Surrogate-model predictions

According to surrogate r2SCAN, interstitial Se in charge state 0 in Si (diamond-cubic) has a hopping barrier for long-range diffusion of 1.34 eV.
At the estimated r2SCAN level, the +1 state of mobile interstitial Pd in polar orthorhombic HfO2 shows an energy barrier for diffusion (excluding formation) of 1.72 eV.
At the ML-predicted HSE06 level, Mo_int^0 in ZrO2 in P21/c (monoclinic) shows a long-range migration barrier of 2.58 eV.
At the estimated HSE06 level, Mo migration by the interstitial mechanism in TiO2 in I41/amd (anatase, charge +3) shows a migration barrier of 1.67 eV.
According to ML-predicted HSE06, interstitial Bi in the +3 charge state in rhombohedral LiTaO3 has a migration barrier of 2.31 eV.
At the surrogate r2SCAN level, Hf_N–V_N pair in TiN (rock-salt) shows a long-range migration barrier of 3.69 eV.
According to ML-predicted HSE06, migration of interstitial chromium in Ga2O3 in C2/m (β-phase, charge +1) has a migration barrier of 0.38 eV.
At the ML-HSE06 level, the I_O–V_O complex with charge +3 in Sc2O3 in Ia-3 (bixbyite) shows a rate-limiting migration barrier of 2.32 eV.
According to ML-predicted DFT (r2SCAN), vanadium hopping between interstitial positions in zincblende GaP (q=+1) has a migration barrier of 0.99 eV.
At the estimated r2SCAN level, molybdenum migration by the interstitial mechanism in InP in F-43m (zinc-blende, charge +3) shows a migration enthalpy of 1.72 eV.
According to surrogate r2SCAN, the 0 state of Te(Se) diffusing via V(Se) in ZnSe in F-43m (zinc-blende) has a hopping barrier for long-range diffusion of 2.39 eV.
At the estimated HSE06 level, Sb_int with charge +1 in rutile GeO2 shows a rate-limiting migration barrier of 0.89 eV.
At the surrogate r2SCAN level, Nb_Si–V_Si pair, q = 0 in SiC (4H) shows a hopping barrier for long-range diffusion of 4.84 eV.
At the ML-estimated r2SCAN level, migration of interstitial iron in YF3 in Pnma (orthorhombic, charge +2) shows a kinetic barrier to long-range diffusion of 1.53 eV.
According to estimated HSE06, Y_Ca + V_Ca complex in charge state -1 in CaF2 (fluorite-type) has a diffusion barrier of 2.68 eV.
At the ML-predicted HSE06 level, interstitial In diffusion in CdTe in F-43m (zinc-blende, charge +3) shows a long-range migration barrier of 1.08 eV.